Calculated results with some random noise added

1. monoclinic Al2O3 (space group C2/m), interstitial copper (Cu_i) diffusion, θ-phase, q=+1: approximate DFT (r2SCAN) [0 1 0] migration barrier 0.23 eV
2. InP, O_P-S_P pair: approximate hybrid DFT (HSE06) pair binding energy (positive if bound) for p-type limit, EF = Ev 0.18 eV